Machine-learning estimates (not simulated directly)

[ML-r2SCAN meta-GGA] BaLaSbO5 [I4/mmm, No. 139], paired La-on-Sb and Sb-on-La antisites, charge: 0: E_f (close antisite pair) = 3.3 eV
[an ML model of the study of a defect (r²SCAN, against HSE06's band edges, with one trapped carrier's self-interaction removed)] zinc orthotitanate (Zn2TiO4) [R-3, No. 148], hydrogen in an interstitial position (H_i) (remark: further charges may be stable): defect formation energy (DFE) with EF at the center of the band gap, under defect-favoring growth conditions = 0.3 eV
[ML-r²SCAN+U and HSE06] Sm2ZnMnO6 [P21/c]: high-frequency dielectric constant = 5.1
[ML-DFT (PBEsol)] SnPd [Cmcm, No. 63], (010)-oriented surface: surface formation energy = 1.0 J/m^2
[ML-r2SCAN meta-GGA] Sb3GeS [Pm-3m, No. 221], (110)-oriented surface: surface formation energy = 0.2 J/m^2
[ML-r²SCAN with HSE06's shift] a-Ga60Sb40 (remark: a learned potential made the glass; this method failed a lab check): estimated Eg (Tauc) = 0.5 eV
[ML-HSE06 + SOC] In0.5Al0.5P/In0.0625Al0.375Ga0.5625As0.125P0.875 interface, pseudomorphic on GaAs(001) (remark: this method failed a lab check): VBO (first layer − the second layer) = -0.3 eV
[ML-r2SCAN meta-GGA] S solute in Pt at 600 K: GB segregation free energy = -1.2 eV
[ML-r2SCAN meta-GGA] Mg2AgCu3 [P-3m1, No. 164]: resistivity ρ at 300 K = 4.5 micro-ohm cm
[ML-r2SCAN meta-GGA] Mg solute in Cu at 600 K: GB segregation free energy = -0.5 eV
[ML-r2SCAN meta-GGA] Ti3ON3 [Cmcm, No. 63], (021)-oriented surface: electron work function = 4.1 eV
[ML-r²SCAN with HSE06 band edges] Nb3Au2/AlN (0001) (remark: this method failed a lab check): n-type barrier height = 2.5 eV
[ML-r2SCAN meta-GGA] Rh2Ge5 [Pmmn], (112) surface: electron work function = 4.6 eV
[ML-r2SCAN meta-GGA] ordered Mg1.2Zn0.8VN3 [P-1, No. 2], (131)-oriented surface: ionization energy = 4.6 eV
[ML-r2SCAN meta-GGA] amorphous Al56Si20La18Ti6 oxynitride with 25% N (remark: a learned potential made the glass): estimated Eg (with band tails) = 2.7 eV
[ML-HSE06 hybrid DFT] FrLiMgS2 [I-4m2, No. 119]: high-frequency dielectric constant = 3.7
[ML-r²SCAN+U] LiTlPbO4 [Imma, No. 74]: modulus of rigidity (G) = 33 GPa
[ML-r²SCAN with HSE06 band edges] Bi2Te2O5(TeO3)2 [P21/c], Sn on Bi's site, in the growth that favours it most (remark: further charges may be stable): defect formation energy E^f for a mid-gap Fermi level = 1.5 eV
[ML-r²SCAN+rVV10 with HSE06 band edges] cubic YbHg (110) on top of cubic GaAs (110), coincidence cell 2 (remark: this method failed a lab check): n-type barrier height = 0.7 eV
[ML-r²SCAN+rVV10] Fe4P3NO16 [Cmc21, No. 36], temperature: 300: directionally averaged lattice thermal conductivity κl at 300 K for a monoisotopic composition (Peierls–Boltzmann equation, r2SCAN) = 2.7 W/mK
[ML-r2SCAN meta-GGA] Rb2RuBr2Cl4 [I4/mmm, No. 139]: electronic dielectric permittivity εel (r2SCAN meta-GGA) = 3.8
[ML-HSE06 + SOC] InSb0.75P0.25/In0.5Al0.5As0.4375P0.5625 interface, pseudomorphic on InP(001) (remark: this method failed a lab check): CBO (second layer − the first layer) = 0.4 eV
[ML-r²SCAN+rVV10] RbZr2S4 [P21/m]: ħω_p = 2.1 eV
[ML-r2SCAN meta-GGA] LiRbZnSe2 [C2/m, No. 12]: electron effective mass = 0.24 mₑ